Estimates for ideal, clean interfaces

{"formula": "NiSi(001)/Sr3As4(010) interface", "xc": "ML-r2SCAN+rVV10", "remark": "this method failed a lab check: work of separation", "work of separation [J/m²]": 1.3}
{"formula": "NbSe3(001)/Ge(110) interface", "xc": "ML-r2SCAN+rVV10", "remark": "this method failed a lab check: work of separation", "work of separation [J/m²]": 1.1}
{"formula": "Ca(111) coating on BaSO4(100)", "xc": "ML-r2SCAN+rVV10", "remark": "this method failed a lab check: a work of adhesion's change between two substrates", "work of separation [J/m²]": 1}
{"formula": "Ni2Ge(001)/MnS(100) interface", "xc": "ML-r2SCAN+rVV10", "remark": "this method failed a lab check: work of separation", "work of separation [J/m²]": 2}
{"formula": "Fm-3m DyH2(111) on F-43m ZnS(111)B", "xc": "ML-r2SCAN+rVV10", "remark": "this method failed a lab check: work of separation", "work of separation [J/m²]": 1.5}
{"formula": "As2O5(100)/SnF3(100) interface", "xc": "ML-r2SCAN+rVV10", "work of separation [J/m²]": 0.9}
{"formula": "TiC(100)/YAg(110) interface", "xc": "ML-r2SCAN+rVV10", "work of separation [J/m²]": 2.4}
{"formula": "Cr2AlC(0001)/Ni3C(01-12) interface", "xc": "ML-r2SCAN+rVV10", "work of separation [J/m²]": 4.9}
{"formula": "Hf5Te4(100)/Cu2O(110) interface", "xc": "ML-r2SCAN+rVV10", "remark": "this method failed a lab check: work of separation", "work of separation [J/m²]": 1.3}
{"formula": "I4/mmm In(110) on P41212 SiO2(100)", "xc": "ML-r2SCAN+rVV10", "remark": "this method failed a lab check: work of separation", "work of separation [J/m²]": 1.7}
{"formula": "α-W(100)/wurtzite CuI(10-10) interface", "xc": "ML-r2SCAN+rVV10", "remark": "this method failed a lab check: work of separation", "work of separation [J/m²]": 2.3}
{"formula": "ScNi2(111)/NdSe(100) interface", "xc": "ML-r2SCAN+rVV10", "work of separation [J/m²]": 2.2}